| Crystal | Method | Remark | low-frequency dielectric constant |
|---|---|---|---|
| non-crystalline Si-Ge-Al-O (cation ratio Si:Ge:Al = 75:18:7) | ML-r2SCAN | a learned potential made the glass | 4.2 |
| amorphous Al47Te45B8 oxide | ML-r2SCAN | a learned potential made the glass | 12 |